Surrogate-model predictions

[estimated HSE06] zircon-type hafnium(IV) silicate, Co_i-B_Si complex: binding energy of the complex for Fermi energy at the conduction band edge (> 0 is attractive) = -0.08 eV
[estimated HSE06] wurtzite aluminium nitride, Te_N-Se_N complex: binding energy of the complex for Fermi energy at the valence band edge (> 0 is attractive) = -0.83 eV
[estimated HSE06] 2H-MoS2 (P63/mmc), Y on Mo's site next to a vacancy of S: binding energy of the complex for neutral pair from neutral constituents (> 0 is attractive) = 0.61 eV
[ML-estimated HSE06] wurtzite GaN (P63mc), C on N's site next to interstitial C (remark: shallow levels aren't counted): (0/-) charge transition level above the VBM = 2.7 eV